# Properties predicted by machine learning for known or invented materials (not simulated directly)

At the ML-r2SCAN+rVV10 level, Sc₂O₃ (100) (Ia3̄)/InGaN₂ (010) (Pmc2₁) [wurtzite (10-10)] (remark: this method failed a lab check) shows a work of separation per unit area of 1.69 J/m².
At the ML-r2SCAN meta-GGA level, Ca₄Ag₂ZnIn (No. 166) shows an estimated band gap of 0.00 eV.
According to ML-r2SCAN meta-GGA, AuCrS₂ (No. 166) has a bulk modulus B_0 of 89 GPa.
At the ML-r2SCAN meta-GGA level, YHf₄N₄(3 1 0) (No. 87) shows a hydrogen adsorption energy calculated with the r²SCAN functional of -0.71 eV.
At the ML-r2SCAN meta-GGA level, a largely disordered BeOs/a-ZrO₂ stack (remark: a learned potential made the glass; this method failed a lab check) shows an effective workfunction Φ_eff of 4.19 eV.
According to ML-r2SCAN+rVV10 with HSE06 band edges, the monolayer GeS/IrO₂ (110) interface (remark: this method failed a lab check) has a barrier height Φ_Bn of 1.40 eV.
According to ML-HSE06 hybrid DFT, the (010) surface of AgMgF3 (Imma) (from the bulk band edges) has an E_vac − E_VBM of 7.84 eV.
According to ML-r2SCAN meta-GGA, AlAsO₄(1 1 0) (No. 109) has a specific surface energy of 1.13 J/m².
According to ML-r2SCAN, quasi-harmonic to first order, Mg₃Zr₆Ta₃Ge₈ (No. 59) has an α_V/3 at 300 K (r2SCAN) of 8.9 ×10⁻⁶ K⁻¹.
At the ML-r2SCAN meta-GGA level, Mo2Fe3Co3 (P-6m2) shows a Drude plasma frequency of 2.92 eV.
According to ML-HSE06 hybrid DFT, TiPbO₄(101̄1) (No. 194) (from the bulk band edges) has an E_vac − E_VBM of 7.85 eV.
At the ML-HSE06 hybrid DFT level, Be on Sn's site in BeZn4Sn2As4P12 (P21/m) (remark: further charges may be stable) shows an acceptor ionization energy (0/1−) of 0.21 eV.